Predictions of a model fitted to DFT (not simulated directly):

formula, symmetry, case, theory, result
TeF4, P212121, -, ML-r2SCAN meta-GGA, electronic permittivity by r2SCAN 2.67
FrLiLa2O4, #63, "(0 0 1)-oriented surface, from the bulk band edges", ML-HSE06 hybrid DFT, ionization potential 4.80 eV